Compound; Functional; Areal energy density of the interface [J/m^2]
YTe/In2AsP(001) interface; ML-r²SCAN; -0.39
Rh2Sn/InAlAs2(110) interface; ML-r²SCAN; 0.46
Gd5Si3/3C-SiC(001) interface; ML-r²SCAN; 1.67
Yb3Ge5/CdZnTe2(110) interface; ML-r²SCAN; 0.04
VSb2 on AlSb(001); ML-r²SCAN; 0.86
V2C/InAlAs2(001) interface; ML-r²SCAN; 1.42
ZrPd3 on GaP(110); ML-r²SCAN; 1.04
Ta2AlC/GaN(0001) interface; ML-r²SCAN; -0.93
PtSn/Ga2AsSb(001) interface; ML-r²SCAN; 0.60
AuSn/Ga2AsP(110) interface; ML-r²SCAN; 0.71
Hf3Si2/CdZnTe2(110) interface; ML-r²SCAN; 0.90
Zr2Si/ZnO(000-1) interface; ML-r²SCAN; -4.21
La2Ni3/GaP(001) interface; ML-r²SCAN; -1.88
PtGe2/4H-SiC(0001) interface; ML-r²SCAN; 1.35
Y on GaN(10-10); ML-r²SCAN; -2.75
CuSe2/SiGe(110) interface; ML-r²SCAN; 0.16
V2AlC/InGaAs2(001) interface; ML-r²SCAN; 0.68
Er5Si3 on GaN(000-1); ML-r²SCAN; 0.06
Nb3Ga2 on 3C-SiC(001); ML-r²SCAN; 2.24
HfIr3/CdZnTe2(001) interface; ML-r²SCAN; 1.00
Zr2Ag/AlGaN2(10-10) interface; ML-r²SCAN; -0.84
LuB2/GaP(110) interface; ML-r²SCAN; 0.84
Ti3Ga on AlGaN2(0001); ML-r²SCAN; -1.61
NbPt2 on Si(110); ML-r²SCAN; -0.13